Estimates for ideal, clean interfaces

ML-predicted r2SCAN+rVV10 run on Ima2 Sr2In2O5(100) on P-4m2 AlInAs2(001) [zincblende (100)] finished: work of separation W_sep = 2.78 J/m^2
ML-predicted r2SCAN+rVV10 run on Fmmm Cs2P3(100) on Pnma Sr2Si(100) finished: work of separation W_sep = 0.39 J/m^2
ML-predicted r2SCAN+rVV10 run on cubic YPt3(100)/hexagonal ruthenium(10-10) stack finished: work of separation W_sep = 4.42 J/m^2
ML-predicted r2SCAN+rVV10 run on tetragonal Ti5Si4(101)/body-centered cubic niobium(100) stack finished: work of separation W_sep = 4.47 J/m^2
ML-predicted r2SCAN+rVV10 run on trigonal CaO2H2(0001)/hexagonal indium nitride (0001)A stack finished: work of separation W_sep = 0.59 J/m^2
ML-predicted r2SCAN+rVV10 run on I4/m Nb5Se4(100) on Pnma Cr3C(001) finished: work of separation W_sep = 2.17 J/m^2
ML-predicted r2SCAN+rVV10 run on Pm-3m TbMg(100) on P63/mmc SrAgP(10-10) (remark: this method failed a lab check: work of separation) finished: work of separation W_sep = 1.65 J/m^2
ML-predicted r2SCAN+rVV10 run on hexagonal Zr3Al3C5(0001)/trigonal Ag2BaS2(0001) stack (remark: this method failed a lab check: work of separation) finished: work of separation W_sep = 1.31 J/m^2
ML-predicted r2SCAN+rVV10 run on cubic Laves phase LuIr2(100)/body-centered cubic radium(100) stack finished: work of separation W_sep = 2.48 J/m^2
ML-predicted r2SCAN+rVV10 run on rock-salt ThGe(100)/rhombohedral antimony(01-15) stack finished: work of separation W_sep = 1.09 J/m^2
ML-predicted r2SCAN+rVV10 run on cubic potassium zinc fluoride (110)/tetragonal AgIn5Se8(001) stack finished: work of separation W_sep = 0.28 J/m^2
ML-predicted r2SCAN+rVV10 run on hexagonal hafnium(10-11)/ε-Ni3N(11-21) stack finished: work of separation W_sep = 5.75 J/m^2